Within ML-r2SCAN, orthorhombic Sr<sub>2</sub>Th<sub>2</sub>O<sub>7</sub> in Imma, #74 is found to have a reflectance below the gap of 0.107.